Estimates from a network trained on simulations for materials that may not exist (not simulated directly).

Crystal, Symmetry, Functional, Result
Li₂Pt₂As, Immm, ML-r²SCAN, plasma frequency 5.50 eV
CsKNa2Li12Si4O16, I4/m, ML-HSE06, electronic permittivity 2.56